Machine-learning estimates, not calculations

Compound & Functional & Remark & Result \\
\hline
YB$_2$ (11$\bar{2}$0)/MoN (10$\bar{1}$0) junction & ML-estimated r2SCAN+rVV10 & - & work of separation (WoS) 3.34 J m-2 \\
Sr (111) bonded to diamond-type C (111) & ML-estimated r2SCAN+rVV10 & this method failed its lab check & interfacial cleavage energy 1.36 J m-2 \\
TbZn (110)/LaYO$_3$ (100) junction & ML-estimated r2SCAN+rVV10 & this method failed a lab check: work of separation & work of separation (WoS) 1.69 J m-2 \\
RbLuS$_2$ (10$\bar{1}$4)/AgAlTe$_2$ (110) junction & ML-estimated r2SCAN+rVV10 & - & work of separation (WoS) 0.46 J m-2 \\